Estimates, from a fitted model

For each compound: ML-estimated volume per atom [Å³/atom]; ML-estimated bulk modulus [GPa]; ML-estimated melting point [K]
AsRhO4 is 11.08 130 1300
Rh5Ce is 16.68 190 2000
Tm2CdGe2 is 21.5 80 1700
monoclinic KHSeO4 (P2_1/c, No. 14) is 14.86 22 610
BaNa4Si3O9 is 13.65 62 1400
Ho0.5Dy0.5CoSi is 16.88 120 1800
CsLaMgSe3 is 33.1 22 1400
Lu0.95Er0.05PSe4 is 26.0 33 1200
Si5N6IO is 13.82 120 1900
AgSbSe2.8S0.2 is 24.6 35 730
Cu4Na3P3H12O19 is 9.68 49 800
cubic Cd0.85Mg0.15O (Fm-3m, No. 225) is 12.67 140 1600
MoSe0.66Te1.34 is 23.5 44 1400
SrH2Tl2O5 is 12.73 80 1100
Cu3NiO is 11.06 140 1200
Rb2As2Pd is 30.8 20 950